ML estimates.

Compound & Symmetry & Method & Linear birefringence \\
\hline
CrCo$_3$AsPd$_6$O$_{22}$ & Pmn2$_1$, no. 31 & ML-HSE06, on the structure from r2SCAN+U, of the electrons alone, at long wavelengths & 0.365 \\
Ca2AlSbO6 & C2/c & ML-DFT-HSE06 & 0.017 \\
Rb$_2$Ag$_3$Ge$_9$Bi$_6$As$_6$Au$_2$ & I$\bar{4}$3m, no. 217 & ML-DFT-r2SCAN & 0.029 \\
LaB$_5$O$_8$(OH)$_2$ & C2, no. 5 & ML-DFT-HSE06 & 0.038 \\
Na2SH4 & I4/mmm & ML-DFT-r2SCAN & 0.039 \\
Zn3BeTe4 & I-42m & ML-DFT-r2SCAN & 0.006 \\
Sr4ScNb2BiO6 & C2/c & ML-DFT-HSE06 & 0.813 \\
PdN$_2$O$_2$F$_4$ & Cmce, no. 64 & ML-DFT-r2SCAN & 0.336 \\
ordered Ba$_{0.75}$Ca$_{0.25}$O & Pm$\bar{3}$m, no. 221 & ML-PBE0, of the electrons alone, at long wavelengths & 0.000 \\
manganese ruthenium oxide (Mn$_3$RuO$_8$) & P1, no. 1 & ML-DFT-HSE06 & 0.697 \\
beryllium aluminum carbide (BeAl$_2$C$_2$) & I$\bar{4}$, no. 82 & ML-DFT-HSE06 & 0.049 \\
Zn2GaS3 & Cc & ML-DFT-HSE06 & 0.018 \\
Ni$_4$WSe$_3$O$_{13}$ & P$\bar{1}$, no. 2 & ML-r2SCAN and HSE06 & 0.111 \\
CsErSe2 & R-3m & ML-r2SCAN and r2SCAN+rVV10 & 0.176 \\
Ga$_6$Te$_5$Se & Cmc2$_1$, no. 36 & ML-r2SCAN and r2SCAN+rVV10 & 0.266 \\
NiGeS3 & P21/c & ML-HSE06, on the structure from r2SCAN+U, of the electrons alone, at long wavelengths & 0.407 \\
K3MnBr7 & P4/mbm & ML-r2SCAN+U and HSE06 & 0.064 \\
SrYAgTe$_2$S & Cmcm, no. 63 & ML-DFT-HSE06 & 0.097 \\
GeTeSe4 & Pnma & ML-DFT-HSE06 & 0.661 \\
K$_3$H$_6$TeO$_6$Cl$_3$ & R$\bar{3}$c, no. 167 & ML-DFT-HSE06 & 0.024 \\
cobalt bismuth oxide (CoBi$_2$O$_4$) & C2/m, no. 12 & ML-DFT-HSE06 & 0.190 \\
Rb$_4$K$_2$CuSi$_2$O$_8$ & P4$_2$/mnm, no. 136 & ML-r2SCAN and HSE06 & 0.024 \\
LaTa$_2$O$_5$N & Pc, no. 7 & ML-r2SCAN, of the electrons alone, at long wavelengths & 0.157 \\
CuCrP2O7 & P-1 & ML-r2SCAN+U and HSE06 & 0.091 \\
CaCuScSeS2 & Pmn21 & ML-DFT-HSE06 & 0.198 \\
magnesium niobium nitride (Mg$_2$NbN$_3$) & Cmc2$_1$, no. 36 & ML-r2SCAN, of the electrons alone, at long wavelengths & 0.115 \\
Ca$_3$Ga$_2$Ge$_3$N$_8$ & P$\bar{3}$, no. 147 & ML-r2SCANh, of the electrons alone, at long wavelengths & 0.053 \\
Li$_3$In$_2$Cu$_2$Ni$_5$O$_{15}$ & P1, no. 1 & ML-DFT-HSE06 & 0.399 \\
K$_7$Ta(TeO$_4$)$_6$ & R$\bar{3}$, no. 148 & ML-DFT-HSE06 & 0.038 \\
SrGaAsO5 & C2/c & ML-DFT-HSE06 & 0.045 \\
aluminum molybdenum tungsten sulfide (Al$_3$MoW$_4$S$_{32}$) & P$\bar{1}$, no. 2 & ML-r2SCAN and r2SCAN+rVV10 & 0.484 \\
NaLiB$_4$Sb$_2$O$_{12}$ & P4mm, no. 99 & ML-DFT-r2SCAN & 0.070 \\